The numbers that follow are not calculations or measurements: all are machine-learned estimates of what the specified method would give. Some random noise has been added.

The surrogate DFT-HSE06 value of the pair binding energy for neutral defects (isolated defects minus complex) for the (Al<sub>Ge</sub>–Y<sub>Si</sub>) defect complex in zinc blende Si<sub>0.5</sub>Ge<sub>0.5</sub> (modeled as an ordered alloy) is about 1.1 eV.
For reference, the surrogate DFT-HSE06 E_bind (positive = bound) for neutral pair from neutral constituents for an interstitial chromium atom complexed with an interstitial vanadium atom in diamond cubic Si is about 1.0 eV.
The vacancy-dopant cluster binding energy (amount by which the neutral cluster lies below all its isolated neutral parts) that surrogate DFT-HSE06 assigns to a dopant-vacancy complex of composition B2C2V in Si (silicon) is 2.1 eV.
The surrogate DFT-HSE06 overall cluster binding energy (all species neutral, positive when more stable than the fully separated parts) for a single BeS3V defect in Ge is 7.0 eV.
Note that the surrogate DFT-HSE06 binding energy (positive if they attract) (between neutral defects) for the (Mn_i + Te_Si) complex in diamond cubic silicon is 0.6 eV.
The surrogate DFT-HSE06 value of the interstitial binding energy (relative to the existing neutral cluster and a distant neutral interstitial, positive if bound) for the complex formed when one sulfur atom in an interstitial position joins a vacancy decorated with one Se on adjacent substitutional sites in diamond-cubic Ge (No. 227) is 3.4 eV.
Density functional theory with surrogate DFT-HSE06 puts the pair binding energy for neutral pair from neutral constituents (isolated defects minus complex) for Mn<sub>i</sub>-Nb<sub>Si</sub> in zinc-blende SiGe (F-43m, cubic, ordered alloy structure) at about 1.3 eV.
The surrogate DFT-HSE06 prediction for the association energy (energy cost of separating the pair) for neutral pair from neutral constituents of platinum on the germanium site next to aluminum on the silicon site in zinc-blende SiGe (ordered arrangement of the alloy atoms) is about 0.5 eV.
The surrogate DFT-HSE06 binding energy (positive if they attract) (between neutral defects) for a pair made of the Fe interstitial and the H interstitial in α-germanium is 2.3 eV.
The surrogate DFT-HSE06 E_bind (neutral pair from neutral constituents, positive = bound) for Pt on Ge's site next to interstitial Ta in zinc-blende SiGe (F-43m, an ordered alloy) is 1.9 eV.
